Machine-learning estimates, not calculations

With estimated r2SCAN+rVV10, we obtain for a VB2(10-11)/Sr(10-10) stack a work of separation (WoS) of 1.97 J/m².
With estimated r2SCAN+rVV10, we obtain for a RbI(100)/SiO2(100) (I-42d) stack a work of separation (WoS) of 0.72 J/m².
Calculations on a Ba2TiSi2O8(100)/Ca3VN3(010) stack with estimated r2SCAN+rVV10 yield a work of separation (WoS) of 1.27 J/m².
With estimated r2SCAN+rVV10, we obtain for a PaIr3(100)/rhombohedral MoS2(0001) stack (remark: this method failed a lab check: work of separation) a work of separation (WoS) of 1.62 J/m².
Calculations on a Ta2AlC(0001)/WS2(0001) stack with estimated r2SCAN+rVV10 (remark: this method failed a lab check: work of separation) yield a work of separation (WoS) of 2.19 J/m².
Calculations on P-3m1 Ag2F(10-10) on I4/mcm Ta2B(001) with estimated r2SCAN+rVV10 yield a work of separation (WoS) of 3.43 J/m².
Calculations on a PtAl(111)/Al5C3N(0001) stack with estimated r2SCAN+rVV10 (remark: this method failed a lab check: work of separation) yield a work of separation (WoS) of 1.84 J/m².
Calculations on a TmIn3(110)/BaHI(001) stack with estimated r2SCAN+rVV10 (remark: this method failed a lab check: work of separation) yield a work of separation (WoS) of 0.42 J/m².
With estimated r2SCAN+rVV10, we obtain for an AlTi4N3(0001)/Ti3Ge(110) stack a work of separation (WoS) of 4.03 J/m².
Calculations on a Pt(111)/Sr3BiN(110) stack with estimated r2SCAN+rVV10 (remark: this method failed a lab check: work of separation) yield a work of separation (WoS) of 1.71 J/m².
Calculations on P42/mnm MgF2(100) on Pnnm CaBr2(110) with estimated r2SCAN+rVV10 yield a work of separation (WoS) of 0.56 J/m².
With estimated r2SCAN+rVV10, we obtain for a TiSi(001)/GdVO4(100) stack (remark: this method failed a lab check: work of separation) a work of separation (WoS) of 1.41 J/m².